cubic BiSeBr (space group P213) was studied in ML-HSE, where its predicted band-gap energy equals 2.32 eV.

Within ML-HSE, tetragonal LiAuGa2Te4 (space group I-4) is found to have a predicted band-gap energy of 1.43 eV.

rhombohedral La5GeSb4 (space group R-3m) was studied in ML-HSE, where its predicted band-gap energy equals 0.00 eV.

Within ML-HSE, cubic ordered Hg0.25Zn0.75Te (space group P-43m) is found to have a predicted band-gap energy of 1.55 eV.

Within ML-HSE, monoclinic C3H4ScO5 (space group Pc) is found to have a predicted band-gap energy of 6.03 eV.

K3SmBr6 (space group P21/c) was studied in ML-HSE (remark: 4f levels left out), where its predicted band-gap energy equals 5.72 eV.

cubic Cs2SnGeI6 (space group Fm-3m) was studied in ML-HSE, where its predicted band-gap energy equals 0.69 eV.

Within ML-HSE, orthorhombic In2Cr2F7 (space group Cmmm) is found to have a predicted band-gap energy of 0.00 eV.

Within ML-G0W0 with spin-orbit coupling, Zr2OTeF4 (space group Cmcm) is found to have a predicted band-gap energy of 2.84 eV.

Within ML-HSE, tetragonal EuSrSn2Ge2Sb2As2 (space group P42) is found to have a predicted band-gap energy of 0.26 eV.

Within ML-G0W0 with spin-orbit coupling, tetragonal SmMnSbO (space group P4/nmm) (remark: 4f levels left out) is found to have a predicted band-gap energy of 1.16 eV.

Within ML-HSE, rhombohedral Tb6PuO12 (space group R-3) (remark: 4f levels left out) is found to have a predicted band-gap energy of 2.71 eV.